monoclinic C14H8Cl2B4 (P21/c) by ML-r2SCAN+rVV10 → cohesive energy 5.6 eV/atom
monoclinic Be3CdSTe3 (Cm) by ML-r2SCAN+rVV10 → cohesive energy 3.5 eV/atom
tetragonal BiNbO8Th2 (I-42m) by ML-r2SCAN → cohesive energy 6.8 eV/atom
monoclinic In2Nb2O5 (P21/c) by ML-r2SCAN → cohesive energy 5.8 eV/atom
orthorhombic Au3Ca4Ge (Pmm2) by ML-r2SCAN → cohesive energy 3.6 eV/atom
hexagonal GaSiTh (P6/mmm) by ML-r2SCAN → cohesive energy 5.2 eV/atom
tetragonal AgAs2Zn4 (P4/mmm) by ML-r2SCAN → cohesive energy 2.1 eV/atom
Cs8AgGe16V7Sb32 (P1) by ML-r2SCAN+rVV10 → cohesive energy 3.3 eV/atom
C14H12O2Se (C2/c) by ML-r2SCAN+rVV10 → cohesive energy 5.1 eV/atom
La2ScSi2GePd4 (P-4m2) by ML-r2SCAN → cohesive energy 5.1 eV/atom
monoclinic As6Ca3Hf2Zr (C2/m) by ML-r2SCAN → cohesive energy 4.9 eV/atom
monoclinic Ba3CuGeNpO3Te6 (P21/c) by ML-r2SCAN → cohesive energy 4.4 eV/atom
Zr3OS5 (Cm) by ML-r2SCAN+rVV10 → cohesive energy 6.1 eV/atom
orthorhombic Pd5V (Immm) by ML-r2SCAN → cohesive energy 4.4 eV/atom
tetragonal FePd9Y2 (P4/mmm) by ML-r2SCAN → cohesive energy 4.8 eV/atom
YSb3Te21Pb7Se6 (R3m) by ML-r2SCAN → cohesive energy 2.9 eV/atom